Machine-learning estimates, not calculations

SiC (F-43m), In migration by the interstitial mechanism, 3C, charge +3 by surrogate r2SCAN -> migration barrier 3.19 eV
Ga2O3 (C2/m), Sr migration by the interstitial mechanism, β-phase, charge +2 by ML-estimated r2SCAN -> migration barrier 0.78 eV
platinum, Va(Pt)-mediated Ba(Pt) diffusion by estimated r2SCAN -> migration barrier 1.99 eV
polar orthorhombic hafnium dioxide, Va(O)-mediated I(O) diffusion, +3 charge state by ML-estimated r2SCAN -> migration barrier 2.18 eV
magnesia, Reᵢ migration, neutral by ML-predicted HSE06 -> migration barrier 0.95 eV
CdTe (F-43m), Ti migration by the vacancy mechanism, zinc-blende, on Cd's site, paired with a vacancy of Cd, charge -1 by ML-r2SCAN -> migration barrier 1.37 eV
elemental silicon, Va(Si)-mediated F(Si) diffusion, neutral by surrogate HSE06 -> migration barrier 2.73 eV
rutile stannic oxide, Biᵢ migration, +5 charge state by ML-predicted r2SCAN -> migration barrier 1.72 eV